Estimated by a model fitted to DFT

[ML-predicted HSE06] monoclinic HfO2 (space group P2_1/c), (Ni_Hf + Be_Hf) complex: binding energy (positive if they attract) (between neutral defects) = 1.31 eV
[estimated HSE06] 4H-SiC, (Be_C + B_Si) complex: binding energy (positive if they attract) (B_Si(-1) + Be_C(-2) → B_Si–Be_C(-3)) = -1.11 eV